Estimated by a model fitted to DFT

According to estimated DFT-HSE06, the N-Cu pair (N_i–Cu_i) in monoclinic hafnia has a binding energy (positive if they attract) (Cu_i(+2) + N_i(+3) → Cu_i–N_i(+5)) of -0.95 eV.